Approximate values: calculated results with some random noise added.

Q: What is the approximate r²SCAN segregation energy (from the interior of GaAs) for germanium substituted for aluminum or gallium at the interface between Al₀.₅Ga₀.₅As and the GaAs(001) substrate (0.78×10¹⁴ per cm²)? A: -0.01 eV.
With the approximate HSE functional, the segregation energy (from the interior of Ge) for Al substituting for Ge or Si at the interface between Si₀.₅Ge₀.₅ and the Ge(001) substrate (1.55×10¹⁴ per cm²) (remark: the alloy is an ordered stand-in) works out to 0.04 eV.
Within the approximate HSE approximation, the segregation energy (from the interior of In0.5Al0.5P) for the In₀.₅Al₀.₅P/In₀.₅Ga₀.₅P(001) heterojunction with an interfacial Cu interstitial (1.55×10¹⁴ per cm²) takes the value about 0.04 eV.
Q: What is the approximate r²SCAN segregation energy (from the interior of GaAs) for scandium substituted for gallium or indium at the interface between In₀.₅Ga₀.₅P and the GaAs(001) substrate (1.56×10¹⁴ per cm²)? A: -0.4 eV.
The approximate r²SCAN number for the segregation energy (from the interior of Si0.5Ge0.5) of Bi in place of Ge or Si at the interface of Si0.5Ge0.5 on Si(001) (1.69×10¹⁴ per cm²) (remark: the alloy is an ordered stand-in) is -0.06 eV.
We report the approximate r²SCAN segregation energy (from the interior of In0.5Al0.5As) for F as an interstitial at the interface of In0.5Al0.5As on In0.5Ga0.5As(001) (0.72×10¹⁴ per cm²) as -0.03 eV.
